# Neural-network predictions (not simulated directly)

[ML-r²SCAN+rVV10] monoclinic C17H16ClNO (space group #4): hole mass = 9.7 m_e
[ML-HSE06] trigonal O8 Re1 Sc1 W1(0001) (space group #156), from the bulk band edges: ionization potential = 9.99 eV
[ML-HSE06] monoclinic O6 Sn1 Ti2(10-1) (space group #12), from the bulk band edges: ionization potential = 8.50 eV
[ML-r²SCAN+rVV10] Li2La2Nd3Ge9 (space group P4/mmm), (001) surface: work function = 3.10 eV
[ML-HSE06] FrY4CoCuS8 (space group I-4m2): estimated band gap = 1.70 eV
[ML-r²SCAN on a learned potential's paths] cubic Ag8 Se7 Te1 (space group #216), diffusion of interstitial Ag, ion charge: 2, path: the easiest: migration barrier = 0.12 eV
[ML-HSE06 + SOC] Si0.96875Ge0.03125/Si0.90625Ge0.09375 heterojunction, strained to Si (110) (remark: this method failed a lab check): hole barrier from the first layer into the second = -0.06 eV
[an ML model of a dielectric-dependent hybrid + SOC] SrZrO3/PbTiO3 heterojunction, strained to LaScO3 (001) (remark: this method failed a lab check): hole barrier from the first layer into the second = -1.61 eV